Estimates, from a fitted model

For each compound: ML-estimated a-axis lattice constant [ångströms]; ML-estimated bulk modulus [GPa]; ML-estimated volume per atom [Å³]
cubic Sr$_2$Cr$_{1.7}$Re$_{0.3}$Cl$_6$ (#225) is 9.49 35.2 25
hexagonal Sn$_2$Ce (#194) is 4.686 59 28
tetragonal Au$_5$Al$_2$F$_{21}$ (#92) is 6.234 20.5 13.8
CdAl6O8 (R-3) is 7.70 163 10.9
cubic Cd$_7$Ge$_6$O$_4$ (#229) is 7.34 77 18.7
Sb5PtS8 (P-42c) is 6.52 34.1 23
hexagonal Sn$_6$Ti$_6$Sb (#191) is 6.123 104 20
Nb2P0.3As0.7C (P63/mmc) is 3.311 220 13.9
Li0.4Na0.6TiO2 (Fm-3m) is 4.379 127 10.1
LiSn3Pd (I4mm) is 4.963 70 21
rhombohedral NiCoPO (#166) is 3.825 171 11.3
tetragonal Sm$_2$GdIO$_4$ (#123) is 4.147 78 18.5
hexagonal CaPb$_{0.96}$Ga$_{0.04}$Ge (#187) is 5.287 43.8 26
trigonal Ge$_{0.98}$Si$_{0.02}$O$_2$ (#152) is 5.083 44.4 13.3
Ca2Au (I4/mcm) is 7.76 36.7 30
tetragonal FeSb$_{0.98}$Pb$_{0.02}$TeO (#129) is 4.037 41.7 21
tetragonal LaTeBrSe$_3$ (#129) is 7.98 30.3 30
Tb3InO (Pm-3m) is 4.765 89 22
tetragonal Lu$_2$SiPd$_5$B$_{1.22}$O$_{0.78}$ (#127) is 8.62 163 14.4
CeCu2Si1.3Ge0.7 (I4/mmm) is 4.138 107 16.9
rhombohedral Cr$_2$Tl$_2$BaO$_8$ (#166) is 5.650 53 16.1
KW6NI18 (P63/m) is 12.55 17.5 35
tetragonal BaSc$_{0.73}$Rh$_{1.27}$Si$_2$ (#139) is 4.458 60 21
rhombohedral CoBSbO$_4$ (#166) is 7.81 74 12.0